Ho3O4Cl [Cmcm, No. 63]; ML-r2SCAN+rVV10; energy distance from the lowest conduction band to the next 0.61 eV
BaSb2F12 [P-1, No. 2]; ML-r2SCAN+rVV10; energy distance from the lowest conduction band to the next 0.77 eV
C16H8O4Bi4 [P-1]; ML-r2SCAN+rVV10; energy distance from the lowest conduction band to the next 0.27 eV
K3Rb2NaNb2O8 [I-42m]; ML-r2SCAN; energy distance from the lowest conduction band to the next 0.88 eV
ScAs5O14 [P2_1, No. 4]; ML-r2SCAN; energy distance from the lowest conduction band to the next 0.80 eV
Mg2YSbO6 [R3, No. 146]; ML-r2SCAN; energy distance from the lowest conduction band to the next 2.56 eV
La3PdIn5O14 [P321, No. 150]; ML-r2SCAN; energy distance from the lowest conduction band to the next 0.03 eV
Ba2Pr(BO3)2Cl [P21/m]; ML-r2SCAN; energy distance from the lowest conduction band to the next 0.17 eV